Estimated by a model fitted to DFT

When F-43m SiC(100) on Fd-3m CoCr2O4(100) is calculated with ML-r2SCAN+rVV10, the work of separation is 6.67 J m-2.
When a film of Nb3Se4 (11-20) [P63/m] on zirconium dihydride (101) [I4/mmm] is calculated with ML-r2SCAN+rVV10, the work of separation is 1.13 J m-2.
When Fm-3m HfN(100) on Fm-3m TbN(100) is calculated with ML-r2SCAN+rVV10 (remark: this method failed a lab check: work of separation), the work of separation is 2 J m-2.
We ran ML-r2SCAN+rVV10 on a film of yttrium tetraboride (100) [P4/mbm] on yttrium phosphate (100) [I41/amd] (remark: this method failed a lab check: work of separation) and found that its work of separation is 1.22 J m-2.